* orthorhombic Y5AuSe4 (001) surface [Immm, no. 71]: ML-r²SCAN+rVV10 work function 2.87 eV
* monoclinic CuTi8N4 (001) surface [C2/m, no. 12]: ML-r2SCAN work function 4.06 eV
* rhombohedral ZrCo6Ge4 (01-15) surface [R-3m, no. 166]: ML-r2SCAN work function 4.47 eV
* tetragonal Mn2CuMg2 (111) surface [P4/mbm, no. 127]: ML-r2SCAN work function 3.72 eV
* Ti3ZrTc4 [I4/mmm], (100) surface: ML-r2SCAN work function 4.43 eV
* orthorhombic Ti6AuZn5 (010) surface [Cmmm, no. 65]: ML-r2SCAN work function 4.24 eV
* rhombohedral SrHf4C3N2 (10-17) surface [R-3m, no. 166]: ML-r2SCAN work function 2.84 eV
* orthorhombic FeNi2Ge2As (001) surface [Pnma, no. 62]: ML-r2SCAN work function 4.75 eV